Estimates, from a fitted model

Columns: ML-estimated refractive index; ML-estimated E_g [eV]; ML-estimated θ_D [kelvins]; ML-estimated formation enthalpy [eV/atom]
BaAsO3F: 1.6, 5.23, 310, -2.61
Ga3YK3Cl15: 1.6, 5.48, 172, -1.89
MgN2H6Br2: 1.7, 5.62, 285, -0.80
KDy(TeO4)2: 1.8, 3.17, 337, -1.93
WCaCO5: 1.9, 3.80, 339, -2.29
Sn3.908Ge0.1P2.92: 3.8, 0.68, 267, -0.12
Li2H4WO6 (Pbca): 1.6, 4.85, 326, -1.70
TmRbS2O8: 1.6, 7.54, 318, -2.36
PdCl4: 2.4, 1.42, 166, -0.41
BaBr2H12O6: 1.6, 5.52, 261, -1.27
Cs3FO: 1.8, 2.92, 130, -1.86
Sn3IF5 (P21/c): 2.0, 3.49, 148, -2.01
HoRb3C3O9: 1.6, 6.07, 304, -2.26
Cd3F2 (P42/nmc): 2.4, 1.91, 206, -1.36
CaClBr: 1.7, 6.88, 206, -2.57
TiCaSi2O7: 1.8, 4.42, 636, -3.26
HfAg2Br6: 2.0, 3.19, 116, -1.15
RbBrF2: 1.5, 3.48, 168, -1.82
Mo4La2O11: 2.3, 0.89, 428, -2.60
Ga5La3O12 (Ia-3d): 2.0, 4.40, 486, -2.87
(NO4)2PdCl6: 1.8, 2.48, 175, -0.16
ScSr2RbB4O10: 1.7, 5.45, 430, -3.05
MnTiCaO4: 2.2, 2.25, 559, -3.03
Mn2H8S3Br2O12: 1.6, 5.22, 307, -1.33